rhombohedral CuPd$_3$As$_3$S$_5$ (R3) by ML-r²SCAN -> spin polarisation of current 6 %
cubic MnNi$_6$Pt (Fm$\bar{3}$m) by ML-r²SCAN -> spin polarisation of current 52 %
monoclinic HfRuGa$_2$ (P2$_1$/m) by ML-r²SCAN -> spin polarisation of current 7 %
orthorhombic Fe$_5$Mg$_3$ (Pmm2) by ML-r²SCAN -> spin polarisation of current 73 %
Ru6VCo (Pm-3) by ML-r²SCAN -> spin polarisation of current -7 %
AlFe3Ni23Pt9 (I4mm) by ML-r²SCAN -> spin polarisation of current 66 %
orthorhombic CuMnSe$_2$ (Pnna) by ML-r²SCAN+rVV10 -> spin polarisation of current 99 %
trigonal MgMnAgCu$_6$ (P$\bar{3}$1c) by ML-r²SCAN -> spin polarisation of current 38 %
monoclinic LaMn$_4$Sn$_6$ (Cm) by ML-r²SCAN -> spin polarisation of current 20 %
hexagonal Ca$_2$CuIn (P6$_3$/m) by ML-r²SCAN -> spin polarisation of current 1 %
orthorhombic Sr$_7$Ru$_2$Sn$_2$ (Imm2) by ML-r²SCAN -> spin polarisation of current -5 %
orthorhombic CsUTiTe$_5$ (Pmma) by ML-r²SCAN+rVV10 -> spin polarisation of current -46 %
FeTaTi2S10 (Pm) by ML-r²SCAN+rVV10 -> spin polarisation of current 7 %
ScMo3 (Immm) by ML-r²SCAN -> spin polarisation of current 2 %
trigonal TiCeCu$_2$P$_2$ (P$\bar{3}$m1) by ML-r²SCAN -> spin polarisation of current -20 %
cubic CuAg$_6$Pd$_6$Rh$_2$ (I$\bar{4}$3m) by ML-r²SCAN -> spin polarisation of current 30 %
LaY3Al6Ni3 (Cm) by ML-r²SCAN -> spin polarisation of current 9 %
rhombohedral BaLa$_2$Co (R3m) by ML-r²SCAN -> spin polarisation of current 3 %
In2RhNiCo2Mn2 (P-4m2) by ML-r²SCAN -> spin polarisation of current 62 %
PtRuIrV (F-43m) by ML-r²SCAN -> spin polarisation of current 12 %
tetragonal Pt$_2$FeIn (P4/mmm) by ML-r²SCAN -> spin polarisation of current 36 %
Pr2MnFe (Fm-3m) by ML-r²SCAN (remark: 4f moments left out) -> spin polarisation of current 22 %
trigonal V$_6$C$_2$N (P$\bar{3}$m1) by ML-r²SCAN -> spin polarisation of current -6 %
monoclinic Sr$_3$Y$_3$Ti$_5$MnFe$_{30}$ (C2/m) by ML-r²SCAN -> spin polarisation of current 53 %
monoclinic V$_6$Zn$_5$Sb (Pm) by ML-r²SCAN -> spin polarisation of current 6 %
orthorhombic Sr$_{18}$Cu$_2$NiBi$_4$Sb$_2$ (Cmc2$_1$) by ML-r²SCAN+rVV10 -> spin polarisation of current 18 %
monoclinic Hf$_3$Ir$_7$Si$_4$ (C2/m) by ML-r²SCAN -> spin polarisation of current 7 %
Ti2Ni5Pt4 (P-1) by ML-r²SCAN -> spin polarisation of current 20 %
tetragonal Mn$_3$Fe$_3$Ni$_9$Pd$_4$Pt$_9$ (P4/nmm) by ML-r²SCAN -> spin polarisation of current 60 %
NbNi3 (P63/mmc) by ML-r²SCAN -> spin polarisation of current 4 %
rhombohedral Sc$_3$Ru$_4$Sn (R$\bar{3}$m) by ML-r²SCAN -> spin polarisation of current 2 %
tetragonal LaNiO$_3$ (I4/mcm) by ML-r²SCAN+U -> spin polarisation of current 100 %